* Cd3SeTe2 (Fdd2): ML-r2SCAN+rVV10 and r2SCAN largest longitudinal open-circuit electric field per unit uniaxial stress 37 mV m/N
* RbKI4 (C2/c): ML-r2SCAN shifted to the HSE06 gap absorption threshold for vertical transitions at α = 10 μm⁻¹ 2.60 eV
* Ac3SiN4F (Pnma), (010)-oriented surface: ML-r2SCAN estimated surface electronic gap 1.57 eV
* Zr3CH (C2/m): ML-r2SCAN atomic volume 15.7 Å³/atom